ML estimates for known or invented materials:

Within ML-r²SCAN+rVV10, KTaW₆S₁₄ (P6̄, no. 174) is found to have an energy of formation of -1.01 eV per atom. Within ML-r2SCAN meta-GGA, Be₃Zn₂Hg₁₀Te₉Se₆ (P2₁/c, no. 14) is found to have an energy of formation of -0.35 eV per atom. Within ML-r2SCAN meta-GGA, Sr₁₀Lu₂Mn₃O₁₃ (P6mm, no. 183) is found to have an energy of formation of -2.74 eV per atom. Ni3Mn2NbO8 (Ibca) was studied in ML-r²SCAN+U, where its energy of formation equals -1.91 eV per atom. La₆Zn₃Cu₂SbAu₄ (P3m1, no. 156) was studied in ML-r2SCAN meta-GGA, where its energy of formation equals -0.69 eV per atom. KCaIr₆B₂ (P6/mmm, no. 191) was studied in ML-r²SCAN+rVV10, where its energy of formation equals -0.18 eV per atom. Ti₄C₃O (Cmmm, no. 65) was studied in ML-r2SCAN meta-GGA, where its energy of formation equals -1.51 eV per atom. Within ML-r2SCAN meta-GGA, Pm4HgSe3 (I4/mmm) is found to have an energy of formation of -1.76 eV per atom.